# Approximate values from a learned model (not simulated directly)

According to ML-r2SCAN with HSE06 band edges, ScIr2 on 4H-SiC(0001) (remark: this method failed a lab check) has a Schottky barrier to the conduction band of 1.40 eV.

At the ML-r2SCAN+rVV10 with HSE06 band edges level, a Ga-site vacancy in Na₆GaSi₄Ge₂As₃ (P1̄) (remark: further charges may be stable) shows a (+/0) thermodynamic transition level above the valence band edge of 0.38 eV.

According to ML-r2SCAN meta-GGA, P in Al at 700 K has a grain-boundary segregation free energy ΔG_seg of -0.57 eV.

According to ML-r2SCAN+rVV10 with HSE06 band edges, a film of RuAl(100) on CaGa₂As₂(112̄0) (remark: this method failed a lab check) has a Schottky barrier to the conduction band of 0.70 eV.

According to ML-r2SCAN meta-GGA, Mn₄Co₃Ni (I4/mmm) has a plasma frequency ωp of 3.89 eV.

According to ML-r2SCAN+U and HSE06, Hf3Ir2W4O18 (Cm) has an electronic dielectric constant of 6.16.

At the ML-r2SCAN+D4 level, V₇Te₂(0 0 1) (I4/mmm) shows a WF of 4.04 eV.

At the ML-r2SCAN+rVV10, quasi-harmonic to first order level, Y₄HfGa₁₂ (I4̄3m) shows a r²SCAN orientation-averaged coefficient of linear thermal expansion at 300 K of 14.2 ppm/°C.

At the ML-r2SCAN meta-GGA level, SrTaOs₂W (I4/mmm) shows a bulk modulus B0 of 142 GPa.

According to ML-r2SCAN+rVV10 with HSE06 band edges, the RuAl(110)–Sc₂Si₂O₇(111) interface has a Schottky barrier to the conduction band of 2.20 eV.

At the ML-r2SCAN meta-GGA level, the GaN(101̄0)/Au₂Pb interface shows an interfacial energy of 1.23 J/m².

At the ML-HSE06 hybrid DFT level, Nb on Hf's site in HfMo2O8 (C2/c) (remark: further charges may be stable) shows a (0/−) thermodynamic transition level above the valence band edge of 4.03 eV.

At the ML-r2SCAN meta-GGA level, Ba₃Ca/Al₂O₃ (remark: a learned potential made the glass) shows an unrelaxed work of adhesion of 2.54 J/m².

At the ML-HSE06 hybrid DFT level, substitutional Li on the Zn site in Zn₂Si₂As₃P (C2) (remark: further charges may be stable) shows a (0/−) thermodynamic transition level above the valence band edge of 0.02 eV.

According to ML-r2SCAN meta-GGA, Ti₅Pt₂B₈ (Immm) has a plasma frequency ωp of 3.03 eV.

According to ML-r2SCAN+rVV10, amorphous P19Ag81 (remark: a learned potential made the glass) has a formation energy per atom of 0.16 eV per atom.